All values below are estimates from a machine-learned model of what the named method would give, not calculations or measurements. Some random noise has been added.

Here the separation energy per unit area (after relaxation, impurity kept on the side that minimizes the energy) for the TiN(001)/Ti-ended 211 MAX-type Ti2AlC(0001) junction incorporating an amount of B equivalent to 0.45 ML (remark: not checked against measurements) is given by ML-predicted r2SCAN as 2.14 J/m2.
Estimated relaxed separation work for Au(001)/spinel-type MgGa2O4(001) with Cl at 0.25 monolayer coverage between film and substrate (remark: not checked against measurements) (ML-predicted r2SCAN): about 0.2 J/m2.
The relaxed separation energy per unit area for the Co(0001)/rock salt-type TaN(110) interface after the addition of Zr at an areal density of 5.5 nm^-2 (remark: not checked against measurements), according to ML-predicted r2SCAN, is 4.0 J/m².
Note on Be(0001) deposited over S impurities at 5.2e14 cm⁻² on B-ended TaB2(0001) (aluminium diboride structure) (remark: this method has passed no lab check, and failed one on pairs that react): work of separation with ML-predicted r2SCAN+rVV10 is about 0.33 J/m2.
As for a layer of Be(0001) on a substrate of KBr(110) (rock salt structure) with B at 1/3 monolayer coverage sandwiched between them (remark: not checked against measurements), the work of adhesion (energy per area to part the interface into relaxed surfaces, leaving the impurity where the energy is lower) with ML-predicted r2SCAN comes out at 0.08 J/m².
Our ML-predicted r2SCAN estimate of the relaxed interfacial work of separation for the Mg(0001)/baddeleyite-type HfO2(-111) interface with Cl at an areal density of 4.6 nm^-2 (remark: not checked against measurements) is 0.34 J/m2.
